| Formula | Space group | Functional | Remark | Result |
|---|---|---|---|---|
| rhombohedral Ca3Zn3Ga5Au3 | R-3m, #166 | ML-r2SCAN meta-GGA | - | absorption cross section per unit volume of a small sphere in water from 400 to 700 nm 18.6 μm²/μm³ |
| Ag3In2AsSe6 | P-3m1 | ML-r2SCAN meta-GGA | - | average interband ε₂ between 800 and 2500 nm 7.5 |
| rhombohedral SrCa4LaNi12Pt6 | R-3m, #166 | ML-r2SCAN meta-GGA | - | SOC-corrected cohesive energy 4.61 eV/atom |
| trigonal WMo3Se4O4 | P3m1, #156 | ML-r2SCAN+rVV10 | - | hole density-of-states effective mass 1.71 m_0 |
| tetragonal Mg4Sc5In3Bi | P4/mmm, #123 | ML-r2SCAN meta-GGA | - | ρλ product along the best axis 20.9 ×10⁻¹⁶ Ω m² |
| orthorhombic Zr2RhIr | Cmcm, #63 | ML-r2SCAN meta-GGA | - | elastic stiffness constant C33 271 GPa |
| AgZn2GaO4 | I-42m | ML-r2SCAN meta-GGA | - | elastic stiffness constant C13 122 GPa |
| Ti2Mo3CrC6 | P-6m2 | ML-r2SCAN meta-GGA | - | largest atom-resolved magnetic moment 1.27 μB |
| tetragonal Ti2AuZn2 | P4/mbm, #127 | ML-r2SCAN meta-GGA | - | interconnect figure of merit ρλ 24.1 ×10⁻¹⁶ Ω m² |
| trigonal LiAgMoCl6 | P-31c, #163 | ML-r2SCAN+U | - | energy offset of the next same-spin conduction band 0.04 eV |
| monoclinic B4TeO8(010) surface | C2/c, #15 | ML-r2SCAN meta-GGA | - | filled surface-state position with respect to the VB maximum 0.413 eV |
| In0.125Al0.6875Ga0.1875N/Al0.5Ga0.5N on AlN(10−10) | - | ML-HSE06+SOC | - | estimated energy gap of In0.125Al0.6875Ga0.1875N 4.05 eV |
| tetragonal PtNi15Al4 | P4/mmm, #123 | ML-r2SCAN meta-GGA | - | spin polarization of the current 28 % |
| tetragonal Ca7Sb3N2 | I4/mmm, #139 | ML-r2SCAN+rVV10 | - | D(E_F) 0.328 per eV per atom |
| amorphous Si0.73Na0.27O1.59 | - | ML-r2SCAN+rVV10 | a learned potential made the glass | mean nearest-neighbour bond distance 1.876 Å |
| orthorhombic KNd(CO3)2 | Pmn21, #31 | ML-r2SCAN meta-GGA | 4f levels left out | estimated V(dE_g/dV) -1.77 eV |